Neural-network predictions for known or invented materials (not calculations)

ML-DFT (r2SCAN) gives DyScIn (space group P-62m, #189) a plasma frequency of 2.01 eV.

ML-DFT (r2SCAN) gives Ba35Hf2V17FeSn7 (space group Pm) a plasma frequency of 0.85 eV.

ML-DFT (r2SCAN) gives La2NiRh4P3 (space group P-4m2, #115) a plasma frequency of 2.42 eV.

ML-DFT (r2SCAN) predicts that MnPd12Bi3 (space group P4/mmm, #123) has a plasma frequency of 2.50 eV.

ML-DFT (r2SCAN) gives NbPd12Al3 (space group P4/mmm, #123) a plasma frequency of 3.14 eV.

ML-DFT (r2SCAN) predicts that ScIr2Ga4 (space group R-3m, #166) has a plasma frequency of 5.20 eV.

ML-DFT (r2SCAN) predicts that Y5SiSb2As2 (space group Fddd, #70) has a plasma frequency of 2.50 eV.

ML-DFT (r2SCAN) predicts that La2Zn15Pt2 (space group R-3m, #166) has a plasma frequency of 3.70 eV.

ML-DFT (r2SCAN) predicts that Ca5V6Ge2P5 (space group I4/mcm, #140) has a plasma frequency of 1.70 eV.

ML-DFT (r2SCAN) gives Ti4ZnBiO2 (space group P-6m2, #187) a plasma frequency of 3.29 eV.

ML-DFT (r2SCAN) predicts that CaRu2Si2 (space group I4/mmm, #139) has a plasma frequency of 3.24 eV.

ML-DFT (r2SCAN) predicts that CaTa2Si3Pd3Au8 (space group Pmmn, #59) has a plasma frequency of 3.22 eV.

ML-DFT (r2SCAN) predicts that Ta3Ru3B4 (space group Amm2, #38) has a plasma frequency of 3.28 eV.

ML-DFT (r2SCAN) predicts that La6N5F (space group P3112) has a plasma frequency of 3.43 eV.

ML-DFT (r2SCAN) gives FeCo4Ni3 (space group C222_1, #20) a plasma energy in r2SCAN of 6.07 eV.

ML-r2SCAN+rVV10 gives Ho5CuS4 (space group C2/m, #12) a plasma frequency of 2.92 eV.

ML-DFT (r2SCAN) predicts that Ca2Pd3Ti (space group R-3m, #166) has a plasma frequency of 3.51 eV.

ML-DFT (r2SCAN) gives Y2Co2Al (space group C2/c, #15) a plasma frequency of 1.86 eV.

ML-DFT (r2SCAN) predicts that MnAgZn4 (space group P4/mmm, #123) has a plasma frequency of 6.41 eV.

ML-DFT (r2SCAN) predicts that MgFe3Al2 (space group P-3m1, #164) has a plasma frequency of 3.64 eV.

ML-DFT (r2SCAN) predicts that Ir6PdAl5 (space group Cmmm, #65) has a plasma frequency of 4.25 eV.

ML-DFT (r2SCAN) gives La5Al3GaPd18O2 (space group P2/m, #10) a plasma frequency of 2.62 eV.

ML-DFT (r2SCAN) predicts that PdZnAs (space group F-43m, #216) has a plasma energy in r2SCAN of 6.45 eV.

ML-DFT (r2SCAN) gives La2Sc3In4Sn2Bi (space group Cm, #8) a plasma frequency of 2.40 eV.